Machine-learning estimates, not calculations

Task: estimate the ML-predicted r2SCAN+rVV10 result for an α-Ge₃N₄(101̄0)/rhombohedral sodium bifluoride (011̄2) stack.
Answer: ideal work of separation 0.97 J m⁻²